Surrogate-model predictions

Within estimated r²SCAN+rVV10, cubic Fe (100) on top of orthorhombic Bi₂TeO₅ (100) (remark: this method failed a lab check: work of separation) is found to have an ideal work of separation of 1.52 J/m^2.
cubic Fe (111) on top of α-Co₂Si (001) was studied in estimated r²SCAN+rVV10, where its ideal work of separation equals 4.92 J/m^2.
B1 LiF (100) on top of cubic CeO₂ (110) was studied in estimated r²SCAN+rVV10, where its ideal work of separation equals 0.64 J/m^2.
Within estimated r²SCAN+rVV10, 413 MAX phase AlTi₄N₃ (0001) on top of tetragonal ZrAl₃ (101) is found to have an ideal work of separation of 3.71 J/m^2.
Within estimated r²SCAN+rVV10, I-42d CdSnAs2(100) on C2/m GaTe(20-1) is found to have an ideal work of separation of 0.19 J/m^2.
Within estimated r²SCAN+rVV10, D03 LaMg₃ (110) on top of face-centered cubic Rh (100) is found to have an ideal work of separation of 4.06 J/m^2.
Pm-3m NiAl(111) on Pa-3 PdAs2(110) was studied in estimated r²SCAN+rVV10, where its ideal work of separation equals 2.5 J/m^2.
Within estimated r²SCAN+rVV10, tetragonal TiAl₃ (112) on top of rhombohedral Ga₂O₃ (011̄2) (remark: this method failed a lab check: work of separation) is found to have an ideal work of separation of 2.23 J/m^2.